Machine-learning estimates, not calculations

formula & system & theory & migration barrier [eV] \\
\hline
wurtzite ZnO & +1 state of Al on interstitial sites & estimated r2SCAN & 1.08 \\